Approximate values: calculated results with some random noise added.

For SnSe2/antimonene bilayer (remark: unreliable, as it has next to no gap), we find the approximate r²SCAN+rVV10 with HSE06 band edges conduction-band edge of SnSe2 above that of antimonene to be about -1.33 eV.
Note on Zn interstitial migration in monoclinic ZrO2 (q = +2): migration barrier in the (1 0 0) plane with approximate HSE06 is about 1.97 eV.
Next is Au interstitial migration in rhombohedral LaAlO3 (q = -1), where approximate r2SCAN puts the migration barrier in the (1 -1 2) plane at about 0.94 eV.
Entry for Sn in place of Ge or Si at the interface of Si0.5Ge0.5 on Si(110) (1.19×10¹⁴ per cm²) (remark: the alloy is an ordered stand-in): approximate HSE06 substitutional impurity energy in the first atomic plane of silicon, referenced to the principal interfacial site = about 0.0 eV.
In approximate r²SCAN (VASP, on a learned potential's structure, cutoff ev: 450, mesh ang: 32, semicore: True), the segregation energy per point defect associated with a (10-14) grain boundary in ruthenium doped interstitially with carbon at position 1 is -1.91 eV.
The approximate HSE06 functional places the conduction-band edge of Ge above that of Si for the junction formed by a layer of Ge on (001)-oriented Si at 0.25 eV.
In the case of the Va_Si–B_Si pair in Si, the binding energy for neutral pair from neutral constituents (positive = bound) from approximate HSE06 is about 0.90 eV.
At the approximate HSE06 level, the binding energy for neutral pair from neutral constituents (positive = bound) for Sc on Hf's site next to interstitial H in HfO2 (Pca21) is about 5.09 eV.
Evaluating the binding energy for neutral pair from neutral constituents (positive = bound) for the Mg_Ti–Al_Ti pair in anatase TiO2 (remark: the host may rearrange around Al_Ti–Mg_Ti(0)) with approximate HSE06 gives 1.8 eV.
Next is the H_i–N_O pair in theta-Al2O3, where approximate HSE06 puts the (0/−2) charge transition level below the CBM at 0.85 eV.
The approximate HSE06 functional places the metastable (+1/0) charge transition level above the VBM for the H_i–F_O pair in ZnO at 1.49 eV.
This section concerns Se incorporated on the N sublattice at the In0.25Ga0.75N-on-GaN(0001) interface (sheet concentration of 2.85×10¹⁴ atoms/cm²), whose energy on the N site in the fourth atomic layer of GaN relative to the main interface site in approximate r2SCAN is about 0.41 eV.
The approximate HSE06 value of the (+2/+1) charge transition level above the VBM for the O_i–H_i pair in α-Al2O3 (R-3c) is about 0.8 eV.
The predicted metastable (+1/0) charge transition level below the CBM for the O_i–Ge_La pair in A-La2O3, using approximate HSE06, is about 3.11 eV.
Result for Sb interstitial migration in wurtzite BeO (q = +3) (remark: In r2SCAN a form with the displaced host atom further from the guest, or the host further rearranged, lies up to 0.1 eV below the lowest compact form), approximate HSE06 level, three-dimensional migration energy: 1.96 eV.
The value we adopt for the approximate r2SCAN minimum energy found with respect to the nearest pair for charge 0 and defect–defect distance 4.9 Å of the Zn_In–S_P pair in InP is about 0.2 eV.
System: Va_W-mediated Sn_W diffusion in W; functional: approximate r2SCAN; Q_d: about 5.55 eV.
What does approximate HSE06 give for the migration barrier in the (0 0 1) plane of S interstitial migration in rhombohedral YOF (q = -2) (remark: In r2SCAN a form with the displaced host atom further from the guest, or the host further rearranged, lies up to 0.2 eV below the lowest compact form)? about 0.63 eV.
